Estimated by a model fitted to DFT

Crystal	Functional	Remark	Work of separation [J/m²]
Cmcm YSi(111) on Pnma ThSe2(100)	ML-predicted r2SCAN+rVV10	this method failed a lab check: work of separation	0.98
terbium arsenate (100) (I4_1/amd) on a silver iodide (110) (F-43m) substrate	ML-predicted r2SCAN+rVV10	-	0.47
thulium oxyiodide (001) (P4/nmm) on a zinc tin phosphide (110) (I-42d) substrate	ML-predicted r2SCAN+rVV10	-	0.25
sodium hydride (100) (Fm-3m) on a Ba2ZrS4(001) (I4/mmm) substrate	ML-predicted r2SCAN+rVV10	-	0.32
HfSiS(001) (P4/nmm) on a TiW(100) (Fd-3m) [bcc (100)] substrate	ML-predicted r2SCAN+rVV10	-	2.13
Ir3Si4(100) (Pnma) on a Ti2AlN(0001) (P6_3/mmc) substrate	ML-predicted r2SCAN+rVV10	-	4.59
tantalum nitride (10-10) (P-62m) on a hafnium tritelluride (001) (P2_1/m) substrate	ML-predicted r2SCAN+rVV10	-	1.86
yttrium tetraboride (001) (P4/mbm) on a ruthenium(0001) (P6_3/mmc) substrate	ML-predicted r2SCAN+rVV10	-	3.27